Output of a DFT surrogate (not first-principles results):

Q: What does ML-r2SCAN+rVV10 with HSE06 band edges give for the TiC(100)/ML InSe contact (remark: this method failed a lab check)?
A: The electron barrier is 0.49 eV.

Task: estimate the ML-r2SCAN+rVV10 with HSE06 band edges result for the Pt(100)/ML GeSe contact (remark: this method failed a lab check).
Answer: electron barrier 0.82 eV

Q: What does ML-r2SCAN give for orthorhombic KGaF₄ (space group No. 62)?
A: The predicted band gap is 6.55 eV.

Q: What does ML-r2SCAN+rVV10 give for a hexagonal Sm(0001)/anti-Ruddlesden-Popper Ca₄P₂O(001) junction (remark: this method failed a lab check)?
A: The work of separation is 1.13 J/m².

Task: estimate the ML-HSE06 result for triclinic Ni₂MnGeO₆ (space group No. 2).
Answer: predicted band gap 2.75 eV

Task: estimate the ML-r2SCAN and r2SCAN+rVV10 result for orthorhombic HgMg₂SeS₂ (space group No. 36).
Answer: static dielectric constant 9.3

Task: estimate the ML-r2SCAN+D3 result for amorphous Ga10Ge14Se76 (remark: a learned potential made the glass).
Answer: predicted gap without tail states 1.57 eV

Q: What does ML-r2SCAN with HSE06 band edges give for an interstitial hydrogen atom (Hᵢ) in orthorhombic Mg₅(BO₃)₃F (space group No. 62) (growth conditions giving the lowest defect formation energy) (remark: further charges may be stable)?
A: The formation energy with Fermi level in mid gap is 1.89 eV.